Approximate values: calculated results with some random noise added.

Based on approximate r2SCAN with HSE06 band edges, the Schottky barrier to the conduction band for Rh on a ZnSe (110) substrate (remark: this method failed a lab check: a barrier's change between two contacts on one III–V crystal; this method failed a lab check: a barrier's change between two nitrides or other such compounds on Si or Ge) is estimated at about 0.6 eV.
For hexagonal La (0001) on top of tetragonal HgCdTe2 (112) [zincblende (110)] (remark: this method failed a lab check: a barrier's change between two metals on one substrate), the Schottky barrier to the conduction band expected from approximate r2SCAN+rVV10 with HSE06 band edges is -0.26 eV.
Approximate r2SCAN with hybrid band edges predicts the Ec(Mg0.7Ta0.3O1.45) - Ec(Ge) for Ge covered by Mg0.7Ta0.3O1.45 (remark: a learned potential made the glass; this method failed its lab check) to be 2.4 eV.
Modelling Co(0001) on BeAl2O4(100) (olivine structure) with approximate r2SCAN+rVV10 with HSE06 band edges, one finds that the Schottky barrier to the conduction band is about 5.2 eV.
Next is orthorhombic Ag3Sn (001) on top of cubic RbCl (100) (remark: this method failed a lab check: a barrier's change between two metals on one substrate), where approximate r2SCAN+rVV10 with HSE06 band edges puts the Schottky barrier to the conduction band at about 2.60 eV.
The approximate r2SCAN with HSE06 band edges value of the Schottky barrier to the conduction band for Co2Si on Si(001) is 0.45 eV.
According to approximate r2SCAN with hybrid band edges, the Ec(Hf0.7Ga0.3O1.13N0.48) - Ec(GaN) for GaN covered by Hf0.7Ga0.3O1.13N0.48 (remark: a learned potential made the glass; this method failed a lab check: barrier for electrons) equals about 1.2 eV.
For P63/mmc AuSn(0001) on P63/mmc MoSe2(0001) (remark: this method failed a lab check: a barrier's change between two metals on one substrate), approximate r2SCAN+rVV10 with HSE06 band edges gives the Schottky barrier to the conduction band as 0.4 eV.
For GdSi2 on InGaP2(001) (remark: this method failed its lab check; 4f levels left out), the approximate r2SCAN with HSE06 band edges Schottky barrier to the conduction band is 0.6 eV.
Here the Schottky barrier to the conduction band for HfW2 on 6H-SiC(0001) (remark: this method failed its lab check) is given by approximate r2SCAN with HSE06 band edges as 0.82 eV.
Based on approximate r2SCAN with HSE06 band edges, the Schottky barrier to the conduction band for MgEr on a SiGe (110) substrate (remark: this method failed its lab check; 4f levels left out) is estimated at 0.65 eV.
Method: approximate r2SCAN+rVV10 with HSE06 band edges; property: Schottky barrier to the conduction band; structure: monolayer GaTe supported on Al (110) (remark: this method failed a lab check: a barrier's change between two contacts, against spectra); value: 0.64 eV.
The approximate r2SCAN+rVV10 with HSE06 band edges result for the Schottky barrier to the conduction band of CuPd(110) on WO3(001) (monoclinic tungsten trioxide structure) is 0.40 eV.
With approximate r2SCAN with HSE06 band edges, the Schottky barrier to the conduction band for WSi2 on a Si (110) substrate, with interfacial In (remark: this method failed its lab check) is about 0.28 eV.
Using approximate r2SCAN with HSE06 band edges, we find that the Schottky barrier to the conduction band for MgCu2 on a Si (110) substrate (remark: this method failed its lab check) is 0.53 eV.
The approximate r2SCAN with hybrid band edges prediction for the Ec(La0.8Ti0.2O1.6) - Ec(4H-SiC) of 4H-SiC covered by La0.8Ti0.2O1.6 (remark: a learned potential made the glass; this method failed a lab check: barrier for electrons) is about 0.50 eV.
